| Crystal | Symmetry | System | Theory | Remark | Result |
|---|---|---|---|---|---|
| RbVO₂(HTaO₄) | No. 61 | - | ML-r2SCAN | - | hole eff. mass 8.2 m_0 |
| Nb₉Hg₅P₆S₃₀ | No. 156 | neutral S vacancy, S-rich chemical potentials | ML-r2SCAN | - | E_f 0.88 eV |
| Ca₃InP₃ | No. 62 | H interstitial, at the chemical potential limit most favorable to the defect | ML-r2SCAN with HSE06 band edges | further charges may be stable | formation energy with the Fermi level at midgap 1.10 eV |
| WS₂(0001) [P6₃/mmc] with a Cs₂TeBr₆(100) [Fm-3m] overlayer, fit 2 | - | - | ML-r2SCAN+rVV10 with HSE06 band edges | - | VBO (film relative to the substrate) -0.29 eV |
| NbNi₂Si₂ | No. 139 | (001) facet | ML-RPBE | - | adsorption energy of atomic sulfur at the GGA-RPBE level -2.19 eV |
| Hf₃Cu₁₀Bi₄Sb | No. 162 | - | ML-r2SCAN | - | predicted energy gap 0.00 eV |
| Ca₃Bi₂ | No. 206 | (111) facet | ML-r2SCAN | - | VBM depth below vacuum 3.76 eV |
| BaMnO₃ | No. 20 | (110) facet, from the bulk band edges | ML-r2SCAN+U | - | VBM depth below vacuum 4.55 eV |
| Fm-3m Co(100) on Pnma PrScO3(101) | - | - | ML-r2SCAN+rVV10 with HSE06 band edges | this method failed a lab check; 4f levels left out | n-SBH 2.62 eV |
| Li₂UO₄ | No. 62 | (012) facet, from the bulk band edges | ML-r2SCAN | - | VBM depth below vacuum 6.65 eV |
| YSc₃Pd₁₈Pt₂ | No. 15 | - | ML-r2SCAN | - | E_f -0.60 eV/atom |
| MoTc₄BeSi₂ | No. 140 | (112) facet | ML-r2SCAN | - | γ_surf 2.52 J/m2 |
| AgGeTe3 | R3m | - | ML-PBEsol with spin–orbit coupling | - | intrinsic resistivity at 300 K 43.4 μΩ·cm |
| amorphous SiO₂/HfO₂ interface with 3.6×10¹⁴ cesium atoms per cm² added as an oxide layer | - | - | ML-r2SCAN | a learned potential made the glass; this method failed a lab check; the HfO2 is largely crystalline | threshold voltage shift -2.185 V |
| non-crystalline Si₂₆Mg₁₈O₂₈N₂₈ | - | - | ML-r2SCAN+rVV10 | a learned potential made the glass | elastic modulus (E) 154 GPa |
| Lu₂Ti₂O₇ | No. 14 | - | ML-r2SCAN | - | electronic dielectric constant 3.99 |